Machine-learning estimates, not calculations

We ran surrogate r²SCAN+rVV10 on a Be (0001) coating on HfO$_{2}$ (100) (polar orthorhombic hafnia structure) (remark: this method failed a lab check: a work of adhesion's change between two substrates) and found that its interfacial work of separation is 1.17 J/m^2.
When a ThOS (001)/ZnGeAs$_{2}$ (100) junction is calculated with surrogate r²SCAN+rVV10, the interfacial work of separation is 0.76 J/m^2.
When a BaTe$_{2}$ (112)/monoclinic HfO$_{2}$ (10$\bar{1}$) junction is calculated with surrogate r²SCAN+rVV10, the interfacial work of separation is 1.03 J/m^2.
We ran surrogate r²SCAN+rVV10 on a trigonal La$_{2}$O$_{3}$ (0001)/Ga$_{2}$AsP (100) [zincblende (110)] junction and found that its interfacial work of separation is 0.86 J/m^2.